Surrogate-model predictions

Crystal, Method, Remark, Interface separation energy [J/m^2]
ruthenium diboride (001) [Pmmn] grown on gold(111) [Fm-3m], estimated r2SCAN+rVV10, -, 2.7
trititanium aluminide (10-10) [P6_3/mmc] grown on zinc selenide (100) [F-43m], estimated r2SCAN+rVV10, this method failed a lab check: work of separation, 2.4
iridium(100) [Fm-3m] grown on platinum manganese (101) [P4/mmm], estimated r2SCAN+rVV10, -, 5
LiTl(100) [Pm-3m] grown on cadmium sulfide (11-20) [P6_3mc], estimated r2SCAN+rVV10, this method failed a lab check: work of separation, 1